ML-r²SCAN+rVV10 gives the Y2Si2O7 (110)/Cd (0001) interface (remark: this method failed a lab check) a work of separation of 0.55 J/m². ML-r²SCAN+rVV10 predicts that the VB (101)/Cu (001) interface (remark: this method failed a lab check) has a work of separation of 3.66 J/m². ML-r²SCAN+rVV10 gives the LaB6 (111)/V (110) interface (remark: this method failed a lab check) a work of separation of 3.55 J/m². ML-r²SCAN+rVV10 gives the NaF (001)/Mg (0001) interface (remark: this method failed a lab check) a work of separation of 0.23 J/m². ML-r²SCAN+rVV10 gives the NbC (110)/Cu (111) interface (remark: this method failed a lab check) a work of separation of 3.46 J/m². ML-r²SCAN+rVV10 predicts that the SnO2 (101)/In (101) interface (remark: this method failed a lab check) has a work of separation of 1.40 J/m². ML-r²SCAN+rVV10 gives the CoSi (001)/Pd (001) interface (remark: this method failed a lab check) a work of separation of 4.10 J/m². ML-r²SCAN+rVV10 gives the corundum-structured Ga2O3 (01−12)/Cu (001) interface (remark: this method failed a lab check) a work of separation of 1.52 J/m². ML-r²SCAN+rVV10 gives the LiCl (110)/Ir (111) interface (remark: this method failed a lab check) a work of separation of 0.63 J/m². ML-r²SCAN+rVV10 gives Cu(001) on TiSi(110) (FeB structure) (remark: this method failed a lab check) a work of separation of 2.92 J/m². ML-r²SCAN+rVV10 gives the TiO2-terminated SrTiO3 (001)/Pd (111) interface (remark: this method failed a lab check) a work of separation of 1.38 J/m². ML-r²SCAN+rVV10 predicts that the Bi2O3 (010)/Pt (111) interface (remark: this method failed a lab check) has a work of separation of 1.01 J/m².